{"compound": "H solute in Ta at 800 K", "method": "ML-DFT (r2SCAN)", "segregation free energy at grain boundaries (ΔF_seg) [eV]": -0.59}
{"compound": "BiAl2Se4", "space_group": "P4/nnc, tetragonal", "system": "V_Se center, growth conditions giving the lowest defect formation energy", "method": "ML-r2SCAN+rVV10 with HSE06 band edges", "remark": "further charges may be stable", "formation energy with the Fermi level at midgap [eV]": 2.35}
{"compound": "amorphous As14Ge12Se74", "method": "ML-r2SCAN+D3", "remark": "a learned potential made the glass", "estimated band gap (tail states excluded) [eV]": 1.73}
{"compound": "Ca2PdS3", "space_group": "P42/mmc, tetragonal", "system": "(1 1 6) face", "method": "ML-DFT (r2SCAN)", "valence band maximum below the vacuum level [eV]": 4.80}
{"compound": "single-layer Sb2Te3/Bi(01-12)", "method": "ML-r2SCAN+rVV10", "unrelaxed separation energy per unit area [J m-2]": 0.36}
{"compound": "Bi5As2S", "space_group": "Pnma", "system": "(111) surface", "method": "ML-DFT (r2SCAN)", "surface energy [J m-2]": 0.22}
{"compound": "VCoSi4Mo3", "space_group": "I4mm, tetragonal", "system": "(1 0 1) face", "method": "ML-DFT (r2SCAN)", "workfunction [eV]": 4.68}
{"compound": "BNbCr", "space_group": "Imma, orthorhombic", "method": "ML-DFT (r2SCAN)", "estimated E_gap [eV]": 0.00}
{"compound": "a-Se-Ge-Te-Sb (26 at.% Ge, 24 at.% Te and 9 at.% Sb, balance Se)", "method": "ML-r2SCAN with HSE06's shift", "remark": "a learned potential made the glass; this method failed a lab check", "estimated optical band gap Eg from the Tauc plot [eV]": 1.02}
{"compound": "RbAgO", "space_group": "I4/mmm, tetragonal", "method": "ML-DFT (r2SCAN)", "remark": "without LO-TO splitting", "top zone-centre optical mode [cm⁻¹]": 509}
{"compound": "Zr3SnO8", "space_group": "P-1, triclinic", "system": "(1 1 0) face", "method": "ML-DFT (r2SCAN)", "valence band maximum below the vacuum level [eV]": 6.69}
{"compound": "pyrochlore Tm2Mn2O7", "method": "ML-r2SCAN+U and HSE06", "static k value": 19.8}
{"compound": "RuSc on amorphous ZrO2 with 2 O/nm² between them", "method": "ML-DFT (r2SCAN)", "remark": "a learned potential made the glass; this method failed a lab check", "effective workfunction Φ_eff [eV]": 3.63}
{"compound": "CuAlS2", "space_group": "I-42d, tetragonal", "system": "Ba_Al center", "method": "ML-r2SCAN with HSE06 band edges", "remark": "further charges may be stable", "trap level Et − Ev (-1/0) [eV]": 0.74}
{"compound": "NHf2WRe5", "space_group": "C2221", "system": "(001) surface", "method": "ML-DFT (r2SCAN)", "surface energy [J m-2]": 3.02}
{"compound": "amorphous Ge19As14Te67", "method": "ML-hybrid DFT (HSE06)", "remark": "a learned potential made the glass", "estimated band gap (tail states excluded) [eV]": 1.30}
{"compound": "face-centered cubic Pt(100)/rhombohedral B6As(10-11)", "method": "ML-r2SCAN+rVV10", "remark": "this method failed a lab check", "work of separation W_sep [J m-2]": 4.28}
{"compound": "SrPd3Sb", "space_group": "Imma, orthorhombic", "system": "(0 1 1) face", "method": "ML-DFT (r2SCAN)", "workfunction [eV]": 3.39}
{"compound": "C3TeO8", "space_group": "Pca21, orthorhombic", "method": "ML-DFT (r2SCAN)", "B0 [GPa]": 21.8}
{"compound": "tetragonal Ba2HfS4(001) with a cubic TiC(100) overlayer", "method": "ML-r2SCAN+rVV10 with HSE06 band edges", "remark": "this method failed a lab check", "electron Schottky barrier [eV]": 0.04}
{"compound": "AlP1−xSbx (x = 0.9375)/AlxGa1−xSb (x = 0.0625) heterostructure, coherently strained to (001)-oriented GaSb", "method": "ML-HSE06 + SOC", "remark": "this method failed a lab check", "valence-band offset (AlP0.0625Sb0.9375 minus Al0.0625Ga0.9375Sb) [eV]": -0.47}
{"compound": "orthorhombic AgCuS(010) with a cubic Ca(111) overlayer", "method": "ML-r2SCAN+rVV10 with HSE06 band edges", "remark": "this method failed a lab check", "electron Schottky barrier [eV]": 0.24}
{"compound": "Sr4Mn3O9", "space_group": "P321", "method": "ML-DFT (r2SCAN)", "remark": "without LO-TO splitting", "top zone-centre optical mode [cm⁻¹]": 693}
{"compound": "Ir", "space_group": "Fm-3m, cubic", "system": "dilute Zr impurity", "method": "ML-DFT (r2SCAN)", "heat of solution with respect to the pure elemental solute [eV]": -2.32}